Machine-learning estimates, not calculations

Formula  Case  Functional  Remark  E(-2/-3) − E_VBM [eV]
monoclinic HfO2  substitutional Zr on the Hf sublattice beside a Cu atom occupying a Hf site  surrogate HSE06  shallow levels aren't counted  3.11